Rough figures, taken from calculations and perturbed at random.

With exchange and correlation described by approximate HSE06, the ΔE (interstitial in In$_{0.5}$Ga$_{0.5}$P interior minus main interface site) for H_i at the In$_{0.5}$Al$_{0.5}$P/In$_{0.5}$Ga$_{0.5}$P(001) heterointerface (sheet concentration of 1.55×10¹⁴ atoms/cm²) is about -0.1 eV.
The value we adopt for the approximate HSE06 conduction band offset ΔE$_c$ (positive if lower in Si) of the Ge/Si(110) interface is about 0.05 eV.
Next is substitutional Mg on Ge or Si sites at the Si$_{0.5}$Ge$_{0.5}$/Si(001) interface (sheet concentration of 0.84×10¹⁴ atoms/cm²) (remark: the alloy is an ordered stand-in), where approximate r2SCAN puts the segregation energy from bulk Si$_{0.5}$Ge$_{0.5}$ at 0.10 eV.
Approximate PBE0 predicts the binding energy E$_b$ ((Ge$_{\mathrm{La}}$-Si$_{\mathrm{La}}$) (q = +2) formed from Ge$_{\mathrm{La}}$ (q = +1) + Si$_{\mathrm{La}}$ (q = +1), positive if bound) for a germanium-on-lanthanum substitution adjacent to a silicon-on-lanthanum substitution (Ge$_{\mathrm{La}}$–Si$_{\mathrm{La}}$) in A-type lanthana to be about -0.54 eV.
Here the metastable donor level (+1/0) above E$_v$ for an aluminum-on-gallium substitution adjacent to a vacancy on the oxygen sublattice (Al$_{\mathrm{Ga}}$–V$_{\mathrm{O}}$) in IGZO (P2/m, ordered alloy phase) is given by approximate r2SCAN as 1.4 eV.
